| Formula | Theory | Interfacial energy per unit area (γ_int) [J/m²] |
|---|---|---|
| Cr3Si–ZnS(001) interface | ML-DFT (r2SCAN) | 1.95 |
| WNi4–InAlP2(110) interface | ML-DFT (r2SCAN) | 0.44 |
| ZrMo2–O-terminated diamond(110) interface | ML-DFT (r2SCAN) | -2.71 |
| Hf5Si3 on Si(110), with segregated Sc | ML-DFT (r2SCAN) | 0.44 |
| Sb–InAlAs2(001) interface | ML-DFT (r2SCAN) | 0.59 |
| VCo2Ga–GaN(0001) interface | ML-DFT (r2SCAN) | 2.49 |
| ZrW2–GaN(10-10) interface | ML-DFT (r2SCAN) | 0.56 |
| NbB2 on AlGaSb2(110) | ML-DFT (r2SCAN) | 1.22 |
| EuSi2–Si(111) interface | ML-DFT (r2SCAN) | 0.70 |
| TiOs–GaN(10-10) interface | ML-DFT (r2SCAN) | 1.56 |
| PtGe2 on Si(111), with segregated Ge | ML-DFT (r2SCAN) | 0.41 |
| Zr2Ni–GaN(0001) interface | ML-DFT (r2SCAN) | -1.89 |